Machine-learning estimates for known or invented materials (not calculations).

## C2H9AgZn2O2 [P21/c]
ML-r²SCAN+rVV10 shifted to the HSE06 gap results
onset of direct absorption at 1 per μm: 4.45 eV